ML estimates for possibly hypothetical materials (not first-principles results):

amorphous Al-Sc-O (cation ratio Al:Sc = 65:35) by ML-DFT-r2SCAN (remark: a learned potential made the glass) -> DC dielectric constant 12.2